Surrogate-model predictions for materials that may not exist.

We ran ML-r2SCAN+rVV10 on Ga(010)/Ni2B(112) (CuAl2 type) (remark: this method failed a lab check) and found that its work of separation W_sep is 3.03 J/m².

When monoclinic Cu2VO3(AsO4) (Cm, No. 8) is calculated with ML-r²SCAN, the formation energy is -1.50 eV/atom.